Estimates for ideal, clean interfaces

ML-estimated r²SCAN+rVV10 run on P-1 HfZrO4(110) [baddeleyite (110)] on P42/mnm TiO2(110) finished: work of separation = 1.03 J m⁻²
ML-estimated r²SCAN+rVV10 run on TiN(001)–Al-terminated Ti3AlC2(0001) interface (remark: this method has passed no lab check, and failed one on pairs that react) finished: work of separation = 1.43 J m⁻²